Learned estimates of DFT results for known or invented materials

| formula | symmetry | method | distance to the next conduction band of its spin [eV] |
|---|---|---|---|
| SmMnSeO6 | P-31c | ML-r2SCAN+U | 0.02 |